Predictions of a model fitted to DFT for materials that may not exist.

We ran ML-DFT-r2SCAN on amorphous Fe80B8Co5Mo7 (remark: a learned potential made the glass; the modulus is about 15% above a fully relaxed glass's) and found that its Young's modulus of elasticity is 153 GPa.
When 1L ZrS2 on a Ta2Se electrode is calculated with ML-r2SCAN+rVV10, the work per unit area to rigidly separate the interface is 0.43 J/m^2.
When a film of Mo3Ca on amorphous ZrO2 is calculated with ML-DFT-r2SCAN (remark: a learned potential made the glass; this method failed a lab check), the effective work function of the metal on the dielectric is 3.55 eV.
When the KTaO3/NaSbO3 heterojunction grown on BaTiO3(001) is calculated with an ML model of a dielectric-dependent hybrid + spin-orbit coupling (remark: this method failed a lab check), the valence-band edge of KTaO3 above that of NaSbO3 is 0.36 eV.
We ran ML-DFT-r2SCAN on a hexagonal Zn6Zr2Y(10-11) slab (P6/mmm, hexagonal) and found that its electron work function is 3.79 eV.
When a neutral Te vacancy in Ca3Ra3Te2O12 (Ia-3d) (Te-rich) is calculated with ML-DFT-r2SCAN, the formation energy E_f is 11.61 eV.
We ran ML-DFT-r2SCAN on La3Y2CrCu4Pt11 (Amm2) and found that its bulk elastic modulus is 147 GPa.
When amorphous Si65H22N13 at 2.160 g/cm³ is calculated with ML-DFT-r2SCAN (remark: a learned potential made the glass), the static dielectric constant ε_0 is 12.3.
We ran ML-DFT-r2SCAN on Sc2TiZn6 (P6/mmm) and found that its shear modulus G is 64 GPa.
When the Ta_Rh + Rh_Ta antisite pair in orthorhombic RhTa3B3 (Cmcm, orthorhombic) (charge: 0) is calculated with ML-DFT-r2SCAN, the total energy change on exchanging the positions of two nearby atoms is 1.96 eV.
We ran ML-r2SCAN and r2SCAN+rVV10 on orthorhombic Ga2Se2S (Imm2, orthorhombic) and found that its high-frequency dielectric constant ε_∞ is 6.36.
We ran ML-r2SCAN+rVV10 on monoclinic GaBeSiP3 (C2, monoclinic) (remark: without LO-TO splitting) and found that its highest optical phonon frequency at Γ is 578 cm-1.